Machine-learning estimates, not calculations

monoclinic HfO2 (space group P21/c), Fe in place of one Hf atom next to a V_O vacancy | ML-estimated HSE06 (remark: shallow levels aren't counted) | transition level above valence band (+2/+1): 0.64 eV
3C-SiC, Ca on the Si site next to P at a Si site | estimated HSE06 (remark: shallow levels aren't counted) | transition level above valence band (0/-1): 0.82 eV